Calculated results with some random noise added

At the approximate HSE06 hybrid DFT level, Ca migration by the interstitial mechanism in ZnTe in F-43m (zinc-blende, charge +2) shows a migration energy (Em) for three-dimensional transport of 1.45 eV. At the approximate r2SCAN meta-GGA level, Mg migration by the interstitial mechanism in In2O3 in Ia-3 (bixbyite, charge +2) shows a migration energy (Em) for three-dimensional transport of 0.61 eV. At the approximate HSE06 hybrid DFT level, diffusion of interstitial germanium in cubic CaF2 in Fm-3m, #225 (fluorite-type, doubly positive) (remark: r2SCAN's barrier changed by -0.34 eV from the smaller supercell to the larger, so it may not be converged in the cell's size) shows a migration energy (Em) for three-dimensional transport of 1.62 eV. At the approximate HSE06 hybrid DFT level, the Si_Ga–Al_Ga center in GaN shows a binding energy Eb (Fermi energy at the valence band edge, > 0 is attractive) of -0.02 eV. According to approximate HSE06 hybrid DFT, B on C's site next to Sn on C's site in C in Fd-3m has a binding energy Eb (Fermi energy at the conduction band edge, > 0 is attractive) of -0.73 eV. According to approximate HSE06 hybrid DFT, the Hf_La–F_O center in hexagonal La2O3 in P-3m1, #164 has a binding energy Eb ((F_O-Hf_La)[2-] from F_O[-] + Hf_La[-], > 0 is attractive) of 0.3 eV. According to approximate HSE06 hybrid DFT, the Mg_Hf–Mg_Hf center in orthorhombic HfO2 in Pca2_1, #29 (remark: the host may rearrange around Mg_Hf(0)) has a binding energy Eb ((Mg_Hf-Mg_Hf)[2-] from Mg_Hf[2-] + Mg_Hf[0], > 0 is attractive) of 0.92 eV. At the approximate HSE06 hybrid DFT level, the F_i–S_Si center in Si shows a binding energy Eb ((S_Si-F_i)[0] from S_Si[+] + F_i[-], > 0 is attractive) of 1.42 eV. At the approximate HSE06 hybrid DFT level, the N_O–N_O center in tetragonal GeO2 shows a binding energy Eb ((N_O-N_O)[2-] from N_O[-] + N_O[-], > 0 is attractive) of -0.43 eV. At the approximate HSE06 hybrid DFT level, the Na_i–N_O center in quartz (SiO2) in P3_221, #154 (remark: the host may rearrange around N_O–Na_i(-2); some electrons of N_O–Na_i(-2) may be the host's own; the host may rearrange around Na_i(-1)) shows a binding energy Eb ((N_O-Na_i)[2-] from N_O[-] + Na_i[-], > 0 is attractive) of -0.21 eV. At the approximate HSE06 hybrid DFT level, the Zr_Al–Si_Al center in AlN (remark: the host may rearrange around Si_Al–Zr_Al(-1); the host may rearrange around Si_Al–Zr_Al(-2)) shows a double acceptor level (-/2-) above Ev of 5.38 eV. According to approximate HSE06 hybrid DFT, the C_N–C_N center in cubic BN has a binding energy Eb ((C_N-C_N)[-] from C_N[-] + C_N[0], > 0 is attractive) of 0.6 eV.